Estimates, from a fitted model

compound | ML-estimated melting point [K]
Tl2Fe3F8: 1056
AgGa2: 562
Cs0.6K0.4Cl: 892
Eu3O3Sb: 1738
CuLu: 1352
As7Cr3Na3: 1067
CuTi1.96Fe0.04S4: 1470
Tl3Yb: 1001
C4Cl21Cs3Gd10: 1143
O4Tb: 986
Ce26Sn9Ru8: 1209
Cl9Cs3I9In3Sb2: 590
Ba0.9Ag0.1F2: 1359
Ir2Ti: 2282
FeI4Li: 676
FeLiS2: 1153
Sr2Mg(GaO3)2: 1807
Pb0.9Cd0.1F2: 988
Cs3F6Nd (space group Fm-3m): 1188
Fe2RbSn9: 825
Ca6Ti5O16 (space group I4/mmm): 2156
KYb7S11: 1799
Eu3GaHBr2Cl9: 712
Cu0.297Fe0.693O: 1525